Surrogate-model predictions

Pm-3m NdB6(111) on R-3m LiRhO2(0001) was studied in surrogate r2SCAN+rVV10 (remark: this method failed a lab check: work of separation), where its separation work equals 1.22 J/m^2.

orthorhombic ZnSiN2(010) covered by cubic BeSe(110) was studied in surrogate r2SCAN+rVV10, where its separation work equals 0.78 J/m^2.

orthorhombic perovskite-type LaGaO3(100) covered by Nb(110) was studied in surrogate r2SCAN+rVV10 (remark: this method failed a lab check: a work of adhesion's change between two substrates), where its ideal work of separation (W_sep) equals 2.63 J/m^2.

cubic ZnSe(111)B covered by hexagonal TaSi2(0001) was studied in surrogate r2SCAN+rVV10 (remark: this method failed a lab check: work of separation), where its separation work equals 1.26 J/m^2.

Within surrogate r2SCAN+rVV10, orthorhombic Sb2Se3(100) covered by TiSi2(111) [Fddd] (remark: this method failed a lab check: work of separation) is found to have a separation work of 0.59 J/m^2.

cubic MgAg(100) covered by hexagonal Hf(0001) was studied in surrogate r2SCAN+rVV10, where its separation work equals 2.74 J/m^2.

monoclinic SrAl4O7(100) covered by tetragonal V3B2(100) was studied in surrogate r2SCAN+rVV10 (remark: this method failed a lab check: work of separation), where its separation work equals 1.81 J/m^2.

Within surrogate r2SCAN+rVV10, cubic YSe(100) covered by NaCl-type TbAs(100) is found to have a separation work of 1.46 J/m^2.

Within surrogate r2SCAN+rVV10, rhombohedral CuAlO2(11-20) covered by hexagonal ZrB2(10-11) (remark: this method failed a lab check: work of separation) is found to have a separation work of 1.51 J/m^2.

Within surrogate r2SCAN+rVV10, Im-3m W(110) on Pnma NaMgF3(001) (remark: this method failed a lab check: work of separation) is found to have a separation work of 0.82 J/m^2.

Within surrogate r2SCAN+rVV10, cubic LaTe(100) covered by tetragonal TaMoN(001) is found to have a separation work of 1.08 J/m^2.

Within surrogate r2SCAN+rVV10, zircon-type NbBO4(110) covered by tetragonal NbRu(111) (remark: this method failed a lab check: work of separation) is found to have a separation work of 2.4 J/m^2.